Formula, Symmetry, Functional, Formation enthalpy [eV per atom]
ScRu3B4, P6_222, ML-DFT (r2SCAN), -0.5